Predictions of a model fitted to DFT for possibly hypothetical materials.

| Compound | Method | Remark | Φ_Bn [eV] |
|---|---|---|---|
| PtS2 monolayer/Mg(0001) | ML-r²SCAN+rVV10 with HSE06 band edges | this method failed a lab check | 1.24 |
| monolayer Bi2Se3 on Rh(110) | ML-r²SCAN+rVV10 with HSE06 band edges | this method failed a lab check | -0.49 |
| monolayer PtTe2 on Sn(101) | ML-r²SCAN+rVV10 with HSE06 band edges | this method failed a lab check | 0.70 |
| HfSe2 monolayer/Mg(10-10) | ML-r²SCAN+rVV10 with HSE06 band edges | this method failed a lab check | 0.16 |